Neural-network predictions for real and hypothetical materials (not simulated directly).

compound	symmetry	theory	ionization energy [eV]
Sc2InN3(100) surface	I4/mmm	ML-r²SCAN	3.9
Ca4PtO6(11-20) surface	R-3c	ML-r²SCAN	3.9